Estimates for ideal, clean interfaces

Within estimated r2SCAN+rVV10, P63/mmc Tc(0001) on I41/a CaZnF4(001) (remark: this method failed a lab check: work of separation) is found to have an ideal work of separation of 0.88 J/m2.

Within estimated r2SCAN+rVV10, I4/mmm TiH2(101) on P63/mmc Zr3Al3C5(0001) is found to have an ideal work of separation of 1.93 J/m2.

Within estimated r2SCAN+rVV10, the Cmcm YSi(001)/P63mc ZnO(10-10) interface (remark: this method failed a lab check: work of separation) is found to have an ideal work of separation of 2.39 J/m2.

Within estimated r2SCAN+rVV10, the Pn-3m Cu2O(110)/Fm-3m Li2Se(110) interface is found to have an ideal work of separation of 1.21 J/m2.

Within estimated r2SCAN+rVV10, I4/mcm Mo5Ge3(110) on Pm-3m NiAl(110) is found to have an ideal work of separation of 3.17 J/m2.

Within estimated r2SCAN+rVV10, the P6/mmm SrPd5(0001)/P-3m1 MgO2H2(0001) interface (remark: this method failed a lab check: work of separation) is found to have an ideal work of separation of 0.61 J/m2.

Within estimated r2SCAN+rVV10, Ce(111)/Ti2N(110) (remark: this method has passed no lab check, and failed one on pairs that react) is found to have an ideal work of separation of 2.89 J/m2.

the P63/mmc BN(0001)/Pm-3m SrTiO3(110) interface was studied in estimated r2SCAN+rVV10, where its ideal work of separation equals 0.32 J/m2.

Within estimated r2SCAN+rVV10, Fm-3m PtSn2(111) on R-3m RbTmO2(10-14) (remark: this method failed a lab check: work of separation) is found to have an ideal work of separation of 0.67 J/m2.

Within estimated r2SCAN+rVV10, Na(110) on BaO-ended BaZrO3(001) (cubic perovskite structure) (remark: this method failed a lab check: a work of adhesion's change between two substrates) is found to have an ideal work of separation of 0.42 J/m2.

the P63/mmc Ta2GaC(0001)/P63/mmc MnAs(10-10) interface was studied in estimated r2SCAN+rVV10, where its ideal work of separation equals 3.16 J/m2.

the Im-3m Na(110)/Cmcm Zr3AlN(021) interface was studied in estimated r2SCAN+rVV10, where its ideal work of separation equals 1.25 J/m2.

the P-6m2 MoC(10-10)/Immm Ti3B4(001) interface was studied in estimated r2SCAN+rVV10, where its ideal work of separation equals 4.87 J/m2.

Within estimated r2SCAN+rVV10, the P6/mmm YCo5(0001)/P-3m1 SrMg2Sb2(0001) interface (remark: this method failed a lab check: work of separation) is found to have an ideal work of separation of 2.52 J/m2.

the P4/n SrBr2(100)/Fm-3m Tl2PtCl6(111) interface was studied in estimated r2SCAN+rVV10, where its ideal work of separation equals 0.42 J/m2.

Within estimated r2SCAN+rVV10, C2/c LaNbO4(110) on P-3m1 La2O3(0001) is found to have an ideal work of separation of 1.14 J/m2.

the C2/c Pd5B2(100)/Pca21 ZrO2(110) interface was studied in estimated r2SCAN+rVV10 (remark: this method failed a lab check: work of separation), where its ideal work of separation equals 1.64 J/m2.

the P63/mmc Re(10-11)/Fm-3m Ar(110) interface was studied in estimated r2SCAN+rVV10 (remark: this method failed a lab check: work of separation), where its ideal work of separation equals 0.1 J/m2.

the P-6m2 NbN(10-10)/Pm-3m YPt3(100) interface was studied in estimated r2SCAN+rVV10, where its ideal work of separation equals 2.8 J/m2.

the P63/mmc Mg(10-10)/P-3m1 Ta2C(0001) interface was studied in estimated r2SCAN+rVV10, where its ideal work of separation equals 3.23 J/m2.

Within estimated r2SCAN+rVV10, the I4/mmm Sr2ZnN2(001)/Fm-3m Rb2S(111) interface is found to have an ideal work of separation of 0.33 J/m2.

the P21/c As2S3(010)/P63/mmc Li3As(0001) interface was studied in estimated r2SCAN+rVV10, where its ideal work of separation equals 0.57 J/m2.

the P6222 NbSi2(10-10)/I4/mcm Ta2Ni(101) interface was studied in estimated r2SCAN+rVV10, where its ideal work of separation equals 4.96 J/m2.

Within estimated r2SCAN+rVV10, the Pm-3n V3Ge(100)/Fm-3m BaS(100) interface (remark: this method failed a lab check: work of separation) is found to have an ideal work of separation of 1.75 J/m2.

Within estimated r2SCAN+rVV10, the P63/mmc Tm(10-10)/I41md TaP(101) interface is found to have an ideal work of separation of 3.97 J/m2.

the P-3m1 SrMg2N2(0001)/P42/mnm MgF2(100) interface was studied in estimated r2SCAN+rVV10, where its ideal work of separation equals 0.62 J/m2.

the Pm-3m Ti3AlN(110)/F-43m CdTe(110) interface was studied in estimated r2SCAN+rVV10 (remark: this method failed a lab check: work of separation), where its ideal work of separation equals 2.03 J/m2.

the F-43m GaAs(111)B/Pnma SrSnO3(010) interface was studied in estimated r2SCAN+rVV10, where its ideal work of separation equals 1.47 J/m2.

the Fm-3m Al(111)/I4/mmm Ba4Sb2O(001) interface was studied in estimated r2SCAN+rVV10 (remark: this method failed a lab check: work of separation), where its ideal work of separation equals 0.94 J/m2.

the I4/mcm Fe2B(001)/Pm-3m K3AuO(110) interface was studied in estimated r2SCAN+rVV10 (remark: this method failed a lab check: work of separation), where its ideal work of separation equals 0.44 J/m2.

Within estimated r2SCAN+rVV10, Ca(001)/PbWO4(101) (remark: this method failed a lab check: a work of adhesion's change between two substrates) is found to have an ideal work of separation of 1.19 J/m2.

Within estimated r2SCAN+rVV10, the Pm-3n Nb3Sn(110)/P4/nmm ZrSiSe(001) interface is found to have an ideal work of separation of 1.89 J/m2.